Approximate values: calculated results with some random noise added.

The approximate DFT-HSE06 value of the complex binding energy (positive if bound) for In<sub>Ge</sub> (q = -1) + V<sub>Ge</sub> (q = -2) → (In<sub>Ge</sub>-V<sub>Ge</sub>) (q = -3) for an In-vacancy complex (V<sub>Ge</sub>–In<sub>Ge</sub>) in Ge-I is about 1.1 eV.
Question: For a pair made of a Si-for-Al substitution and a N-for-O substitution (Si<sub>Al</sub>–N<sub>O</sub>) in rhombohedral AlLaO<sub>3</sub> (R-3c) (remark: N_O–Si_Al(+5) may not be converged), what is the complex binding energy (positive if bound) for Fermi energy at the valence band edge in approximate DFT-HSE06? Answer: about -0.15 eV.
Next is a pair made of an interstitial Li atom and a Ti-for-Hf substitution (Li<sub>i</sub>–Ti<sub>Hf</sub>) in m-HfO<sub>2</sub>, where approximate DFT-HSE06 puts the complex binding energy (positive if bound) for Ti<sub>Hf</sub> (q = 0) + Li<sub>i</sub> (q = +1) → (Ti<sub>Hf</sub>-Li<sub>i</sub>) (q = +1) at 0.6 eV.
This section concerns Ge on Ga's site next to Mg on Ga's site in β-Ga2O3 (C2/m), whose complex binding energy (positive if bound) for Fermi level at the host's own trapped hole's level in approximate DFT-HSE06 is -0.23 eV.
The table lists the approximate DFT-HSE06 complex binding energy (positive if bound) for Fermi energy at the conduction band edge for Sc on Hf's site next to Sn on Hf's site in monoclinic HfO2 (P21/c) as -0.24 eV.
Going by approximate DFT-HSE06, the complex binding energy (positive if bound) for B<sub>Ga</sub> (q = 0) + N<sub>As</sub> (q = 0) → (B<sub>Ga</sub>-N<sub>As</sub>) (q = 0) for a pair made of a N-for-As substitution and a B-for-Ga substitution (N<sub>As</sub>–B<sub>Ga</sub>) in ZB GaAs should be -0.75 eV.
For the complex binding energy (positive if bound) for Si<sub>Al</sub> (q = +1) + Te<sub>As</sub> (q = +1) → (Si<sub>Al</sub>-Te<sub>As</sub>) (q = +2) for a pair made of a Te-for-As substitution and a Si-for-Al substitution (Te<sub>As</sub>–Si<sub>Al</sub>) in B3 AlAs, the approximate DFT-HSE06 value is -0.2 eV.
Checked the approximate DFT-HSE06 complex binding energy (positive if bound) for C<sub>N</sub> (q = 0) + V<sub>N</sub> (q = +3) → (C<sub>N</sub>-V<sub>N</sub>) (q = +3) for a pair made of a N-site vacancy and a C-for-N substitution (V<sub>N</sub>–C<sub>N</sub>) in 2H-AlN and got about 0.3 eV.
Approximate DFT-HSE06 puts the complex binding energy (positive if bound) for Fermi energy at mid-gap for a pair made of a Ge-site vacancy and a F-for-O substitution (V<sub>Ge</sub>–F<sub>O</sub>) in tetragonal GeO<sub>2</sub> (remark: F_O–v_Ge can rearrange into a lower defect; v_Ge can rearrange into a lower defect) at 2.66 eV.
The complex binding energy (positive if bound) for Ge<sub>Si</sub> (q = 0) + V<sub>Si</sub> (q = -3) → (Ge<sub>Si</sub>-V<sub>Si</sub>) (q = -3) for Ge on Si's site next to a vacancy of Si in 4H-SiC (P63mc) (remark: Ge_Si–v_Si can rearrange into a lower defect; v_Si can rearrange into a lower defect), according to approximate DFT-r2SCAN, is about 0.3 eV.
System: Mg on Al's site next to Si on Al's site in θ-Al2O3 (C2/m); functional: approximate DFT-r2SCAN; complex binding energy (positive if bound) for Mg<sub>Al</sub> (q = 0) + Si<sub>Al</sub> (q = +1) → (Mg<sub>Al</sub>-Si<sub>Al</sub>) (q = +1): about 0.00 eV.
